Estimates for ideal, clean interfaces

Formula  Functional  Remark  Work of separation [J m-2]
ZrTe(10-10) on top of ZnTe(100)  surrogate r2SCAN+rVV10  this method failed a lab check: work of separation  0.33
P-6m2 MoC(10-10) on I41md NbAs(001)  surrogate r2SCAN+rVV10  -  5.15
Cmcm BaZnOS(110) on Fm-3m HfO2(110)  surrogate r2SCAN+rVV10  -  1.55
Fm-3m NaI(100) on P-421m BaS3(001)  surrogate r2SCAN+rVV10  -  0.21